Surrogate-model predictions for known or invented materials (not calculations):

With ML-DFT (r2SCAN), we obtain for Y2Si3C3N10 (space group C2/c) (at 300 K) a lattice contribution to the thermal conductivity with 100 nm grains of 2.61 W/mK.
Calculations on strontium neodymium manganese selenide (Sr₅Nd₈Mn₄Se₂₁) (space group I4/m, No. 87) (at 300 kelvin) with ML-r2SCAN+U yield a lattice contribution to the thermal conductivity with 100 nm grains of 0.69 W/mK.
Calculations on Ni₂C₃O₈ (space group C2/c, No. 15) (at 300 kelvin) with ML-DFT (r2SCAN) yield a lattice contribution to the thermal conductivity with 100 nm grains of 5.1 W/mK.
With ML-DFT (r2SCAN), we obtain for Sr2PN3 (space group P-1) (at 300 K) a lattice contribution to the thermal conductivity with 100 nm grains of 2.31 W/mK.
Calculations on barium lanthanum tantalum selenide (Ba₃La₃TaSe₁₀) (space group I4̄2d, No. 122) (at 300 kelvin) with ML-r2SCAN+rVV10 yield a lattice contribution to the thermal conductivity with 100 nm grains of 0.67 W/mK.
With ML-r2SCAN+U, we obtain for Mg2CuV2O8 (space group Cmce) (at 300 K) a lattice contribution to the thermal conductivity with 100 nm grains of 5.1 W/mK.
Calculations on NiFe(SO3)2 (space group C2) (at 300 K) with ML-r2SCAN+U yield a lattice contribution to the thermal conductivity with 100 nm grains of 2.04 W/mK.
Calculations on Ba2Sr2Fe3MoO11 (space group P4/nmm) (at 300 K) with ML-r2SCAN+U yield a lattice contribution to the thermal conductivity with 100 nm grains of 3.17 W/mK.
Calculations on Sr2MgS3 (space group P-3m1) (at 300 K) with ML-DFT (r2SCAN) yield a lattice contribution to the thermal conductivity with 100 nm grains of 2.53 W/mK.
Calculations on GdAl₂O₄Cl (space group P1̄, No. 2) (at 300 kelvin) with ML-DFT (r2SCAN) yield a lattice contribution to the thermal conductivity with 100 nm grains of 4.03 W/mK.
Calculations on calcium vanadium cobalt oxide (CaVCo₃O₈) (space group R3̄m, No. 166) (at 300 kelvin) with ML-r2SCAN+U yield a lattice contribution to the thermal conductivity with 100 nm grains of 12.9 W/mK.
With ML-DFT (r2SCAN), we obtain for strontium neodymium indium oxide (SrNdInO₄) (space group P2₁/c, No. 14) (at 300 kelvin) a lattice contribution to the thermal conductivity with 100 nm grains of 2.00 W/mK.
Calculations on sodium zinc gallium telluride (NaZn₂GaTe₄) (space group I4̄2m, No. 121) (at 300 kelvin) with ML-r2SCAN+rVV10 yield a lattice contribution to the thermal conductivity with 100 nm grains of 1.48 W/mK.
With ML-DFT (r2SCAN), we obtain for Sr₂NdPO₆ (space group P2₁/c, No. 14) (at 300 kelvin) a lattice contribution to the thermal conductivity with 100 nm grains of 1.92 W/mK.
Calculations on cadmium telluride (CdTe) (space group F4̄3m, No. 216) (at 300 kelvin) with ML-r2SCAN+rVV10 yield a lattice contribution to the thermal conductivity with 100 nm grains of 2.46 W/mK.
With ML-DFT (r2SCAN), we obtain for BaAlGeH (space group P3m1, No. 156) (at 300 kelvin) a lattice contribution to the thermal conductivity with 100 nm grains of 5.5 W/mK.
With ML-DFT (r2SCAN), we obtain for strontium zinc arsenide (SrZn₂As₂) (space group Pnma, No. 62) (at 300 kelvin) a lattice contribution to the thermal conductivity with 100 nm grains of 1.57 W/mK.
With ML-DFT (r2SCAN), we obtain for calcium tin phosphide (Ca₅Sn₂P₆) (space group Pbam, No. 55) (at 300 kelvin) a lattice contribution to the thermal conductivity with 100 nm grains of 1.77 W/mK.
Calculations on CsCa₃V₄Br₃Cl₁₂ (space group C2/m, No. 12) (at 300 kelvin) with ML-r2SCAN+U+rVV10 yield a lattice contribution to the thermal conductivity with 100 nm grains of 0.92 W/mK.
With ML-DFT (r2SCAN), we obtain for LiLaHfCu₂W₂O₁₃ (space group R3m, No. 160) (at 300 kelvin) a lattice contribution to the thermal conductivity with 100 nm grains of 2.10 W/mK.
With ML-r2SCAN+rVV10, we obtain for ZnAl2Te2S2 (space group P1) (at 300 K) a lattice contribution to the thermal conductivity with 100 nm grains of 3.71 W/mK.
With ML-DFT (r2SCAN), we obtain for C₁₀H₁₀AgClN₄O₄S (space group P2₁2₁2, No. 18) (at 300 kelvin) a lattice contribution to the thermal conductivity with 100 nm grains of 0.82 W/mK.
Calculations on Mg2CdZn2Te5 (space group C2) (at 300 K) with ML-DFT (r2SCAN) yield a lattice contribution to the thermal conductivity with 100 nm grains of 2.59 W/mK.
With ML-DFT (r2SCAN), we obtain for MgB₂S₄ (space group P2₁/c, No. 14) (at 300 kelvin) a lattice contribution to the thermal conductivity with 100 nm grains of 2.33 W/mK.
Calculations on ordered Mg₀.₅Zn₀.₅S (space group I4₁/amd, No. 141) (at 300 kelvin) with ML-DFT (r2SCAN) yield a lattice contribution to the thermal conductivity with 100 nm grains of 2.18 W/mK.
Calculations on strontium indium ruthenium oxide (Sr₂InRuO₆) (space group P2₁/c, No. 14) (at 300 kelvin) with ML-DFT (r2SCAN) yield a lattice contribution to the thermal conductivity with 100 nm grains of 2.71 W/mK.
Calculations on strontium oxide (Sr₂O₃) (space group P2₁/c, No. 14) (at 300 kelvin) with ML-DFT (r2SCAN) yield a lattice contribution to the thermal conductivity with 100 nm grains of 1.93 W/mK.
Calculations on copper(II) selenite (CuSeO₃) (space group P2₁/m, No. 11) (at 300 kelvin) with ML-r2SCAN+U yield a lattice contribution to the thermal conductivity with 100 nm grains of 4.27 W/mK.
With ML-r2SCAN+U, we obtain for Cu₂MnSiO₅ (space group C2/m, No. 12) (at 300 kelvin) a lattice contribution to the thermal conductivity with 100 nm grains of 2.24 W/mK.
Calculations on copper potassium gallium oxide (CuKGa₂O₄) (space group P6̄m2, No. 187) (at 300 kelvin) with ML-DFT (r2SCAN) yield a lattice contribution to the thermal conductivity with 100 nm grains of 8.2 W/mK.
Calculations on LiMg₂PO₄ (space group Pna2₁, No. 33) (at 300 kelvin) with ML-DFT (r2SCAN) yield a lattice contribution to the thermal conductivity with 100 nm grains of 4.9 W/mK.
With ML-r2SCAN+rVV10, we obtain for Cu2HgGeTeSe3 (space group I4/mmm) (at 300 K) a lattice contribution to the thermal conductivity with 100 nm grains of 0.89 W/mK.